Estimates for ideal, clean interfaces

fcc Rh (110) grown on orthorhombic Ca3AsN (100) by ML-predicted r2SCAN+rVV10 (remark: this method failed a lab check: work of separation) -> work of separation 2.55 J/m²
trigonal SiO2 (01-11) grown on trigonal GaPO4 (10-12) by ML-predicted r2SCAN+rVV10 -> work of separation 1.94 J/m²
trigonal Co2AlSi2 (0001) grown on hexagonal Zr3Al3C5 (0001) by ML-predicted r2SCAN+rVV10 -> work of separation 2.47 J/m²
C15 YPt2 (111) grown on tetragonal Y2BiO2 (001) by ML-predicted r2SCAN+rVV10 -> work of separation 3.15 J/m²
β-WP2 (010) grown on α-SeO2 (100) by ML-predicted r2SCAN+rVV10 (remark: this method failed a lab check: work of separation) -> work of separation 0.56 J/m²
monoclinic TiO (20-1) grown on cubic NiAl (110) by ML-predicted r2SCAN+rVV10 -> work of separation 2.41 J/m²
tetragonal CuAu (110) grown on orthorhombic CoB (001) by ML-predicted r2SCAN+rVV10 -> work of separation 3.33 J/m²
Fm-3m Rb2O(110) on Fm-3m HgF2(110) by ML-predicted r2SCAN+rVV10 -> work of separation 1.94 J/m²
Fm-3m ThP(100) on I41/amd Sn(100) by ML-predicted r2SCAN+rVV10 -> work of separation 1.35 J/m²
rhombohedral RbLuSe2 (10-14) grown on monoclinic Mg3P2O8 (011) by ML-predicted r2SCAN+rVV10 -> work of separation 0.65 J/m²
cubic Ca (111) grown on orthorhombic BaSiO3 (001) by ML-predicted r2SCAN+rVV10 (remark: this method failed a lab check: work of separation) -> work of separation 0.7 J/m²
cubic Cu3TaS4 (100) grown on tetragonal SrMoO4 (001) by ML-predicted r2SCAN+rVV10 -> work of separation 0.75 J/m²